Estimates from a network trained on simulations for real and hypothetical materials (not simulated directly).

| Compound | Symmetry | Case | Method | Remark | (0/−1) CTL above the VBM [eV] |
|---|---|---|---|---|---|
| sperrylite (PtAs2) | - | substitutional germanium impurity at the arsenic site (GeAs) | ML-r2SCAN with HSE06 band edges | further charges may be stable | 0.00 |
| Ga2SbP | P-4m2 | interstitial P | ML-r2SCAN+rVV10 with HSE06 band edges | further charges may be stable | 0.34 |
| tetragonal TiMg3SrN4 | I41/a | substitutional niobium impurity at the magnesium site (NbMg) | ML-HSE06 | further charges may be stable | 3.37 |
| SrCaZnP2 | Cmc21, orthorhombic | K at the Zn position | ML-r2SCAN with HSE06 band edges | further charges may be stable | 0.05 |
| orthorhombic AgNa3O2 | Ibam | interstitial hydrogen (H_i) | ML-HSE06 | further charges may be stable | 1.93 |
| monoclinic Te2O5 | P21 | vacant tellurium site (VTe) | ML-DD-RSH-CAM | further charges may be stable | 2.80 |
| triclinic V5TaBiGdO18 | P1 | substitutional beryllium impurity at the vanadium site (Be_V) | ML-r2SCAN with HSE06 band edges | further charges may be stable | 1.44 |
| monoclinic ordered In1.75Ga0.25O3 | C2/c | substitutional zinc impurity at the indium site (ZnIn) | ML-HSE06 | further charges may be stable | 0.76 |
| orthorhombic La2Se3O9 | Pnma | substitutional platinum impurity at the oxygen site (PtO) | ML-r2SCAN with HSE06 band edges | further charges may be stable | 2.94 |
| trigonal AlAuCaF10 | P3 | vacant fluorine site (VF) | ML-DD-RSH-CAM | further charges may be stable | 6.96 |
| OsAs2Se | P1 | As on Se's site | ML-DD-RSH-CAM | further charges may be stable | 0.02 |
| trigonal GeO2 | P3221 | substitutional gold impurity at the germanium site (AuGe) | ML-HSE06 | further charges may be stable | 2.96 |
| Mg2HgZnSe4 | I-42m | Li on Mg's site | ML-r2SCAN+rVV10 with HSE06 band edges | further charges may be stable | 0.41 |
| monoclinic TiCoTlS3 | P21/m | substitutional lead impurity at the thallium site (PbTl) | ML-r2SCAN+rVV10 with HSE06 band edges | further charges may be stable | 1.11 |
| orthorhombic Zn2BPN4 | Pmn21 | vacant nitrogen site (VN) | ML-DD-RSH-CAM | further charges may be stable | 3.54 |
| Y(IO3)3 | P21/c | interstitial O | ML-DD-RSH-CAM | further charges may be stable | 3.46 |